Surrogate-model predictions for materials that may not exist (not simulated directly).

With ML-r2SCAN+rVV10, we obtain for the (010) surface plane of monoclinic NbSeCl3 in P2/c an IP of 5.94 eV.
With an ML model of a learned potential, we obtain for amorphous aluminum silicon oxynitride (Al0.5Si0.5O0.893N0.571) a mass density (ρ) of 2.82 g/cc.
With ML-r2SCAN+rVV10 with HSE06 band edges, we obtain for Al(111) on CaO(001) (rock salt structure) an electron barrier height of 1.64 eV.
Calculations on a-Te0.68Sc0.26Si0.06 with ML-r2SCAN meta-GGA (remark: a learned potential made the glass) yield a mass density (ρ) of 4.90 g/cc.
Calculations on the orthorhombic CaTiO3(010)/tetragonal BaTiO3(210) interface with ML-r2SCAN+rVV10 with HSE06 band edges yield a valence band lineup (CaTiO3 measured from BaTiO3) of -0.51 eV.
With ML-r2SCAN+rVV10 with HSE06 band edges, we obtain for the orthorhombic CuTe(001)/cubic ScF3(100) interface (remark: this method failed a lab check) an electron barrier height of 1.74 eV.
Calculations on the cubic TbHg(110)/orthorhombic YAlO3(110) interface, lattice match 2 with ML-r2SCAN+rVV10 with HSE06 band edges (remark: this method failed a lab check; 4f levels left out) yield an electron barrier height of 2.50 eV.
With ML-r2SCAN with HSE06 band edges, we obtain for NiAs2/AlN(0001) (remark: this method failed a lab check) an electron barrier height of 2.16 eV.